1. UAmN<sub>3</sub> (space group C2/c, no. 15): ML-r2SCAN plasma frequency 0.72 eV
2. Zr4ScZn (space group P4/mcc): ML-r2SCAN plasma frequency 2.46 eV
3. Au<sub>5</sub>Pt<sub>4</sub>Fe (space group C2/m, no. 12): ML-r2SCAN plasma frequency 5.11 eV
4. PbTcNa<sub>2</sub> (space group R3m, no. 160): ML-r2SCAN plasma frequency 3.52 eV
5. Sc3CrFe8 (space group R3m): ML-r2SCAN plasma frequency 2.99 eV
6. Zr<sub>3</sub>Hf<sub>3</sub>S<sub>2</sub>O<sub>3</sub> (space group P-6m2, no. 187): ML-r²SCAN, from the Fermi surface average unscreened plasma frequency 2.34 eV
7. Sr2Pt2Ga (space group C2/c): ML-r2SCAN plasma frequency 2.53 eV
8. WPd4Au (space group Pmmm): ML-r2SCAN plasma frequency 5.31 eV
9. Ga<sub>3</sub>Zr<sub>5</sub>S (space group P6<sub>3</sub>/mcm, no. 193): ML-r2SCAN plasma frequency 2.30 eV
10. Ga<sub>2</sub>MgLi<sub>6</sub> (space group R-3m, no. 166): ML-r2SCAN plasma frequency 5.21 eV
11. YHfN2 (space group R-3m): ML-r2SCAN plasma frequency 6.46 eV
12. SrMnRhP2 (space group P4/nmm): ML-r2SCAN plasma frequency 2.47 eV
13. Ba24Hf22Ga3N30 (space group Immm): ML-r²SCAN+rVV10 plasma frequency 1.61 eV
14. MgRhCaGe<sub>2</sub> (space group I-4m2, no. 119): ML-r2SCAN plasma frequency 4.08 eV
15. Al12InNiGe10 (space group P422): ML-r2SCAN plasma frequency 2.55 eV
16. PdCu<sub>4</sub>Fe<sub>4</sub>Ti<sub>2</sub>S<sub>10</sub> (space group P2/m, no. 10): ML-r2SCAN plasma frequency 0.81 eV
17. In<sub>8</sub>Hf<sub>2</sub>C (space group P4<sub>2</sub>/n, no. 86): ML-r2SCAN plasma frequency 4.16 eV
18. IrTaB<sub>3</sub> (space group Cmcm, no. 63): ML-r2SCAN plasma frequency 4.59 eV
19. BiMn<sub>12</sub>Hf<sub>3</sub> (space group P4/mmm, no. 123): ML-r2SCAN plasma frequency 2.39 eV
20. Ga<sub>3</sub>ZnAg<sub>2</sub> (space group C2/m, no. 12): ML-r2SCAN plasma frequency 6.91 eV
21. GaIr3Si2 (space group P6/mmm): ML-r2SCAN plasma frequency 6.09 eV
22. Ag<sub>6</sub>Sc<sub>3</sub>Ge<sub>4</sub>Te<sub>14</sub> (space group I-42m, no. 121): ML-r²SCAN+rVV10 plasma frequency 1.41 eV
23. Gd13Y3Al16Co4 (space group F-43m): ML-r2SCAN plasma frequency 1.46 eV
24. CuLiGe<sub>2</sub> (space group Pnma, no. 62): ML-r2SCAN plasma frequency 3.44 eV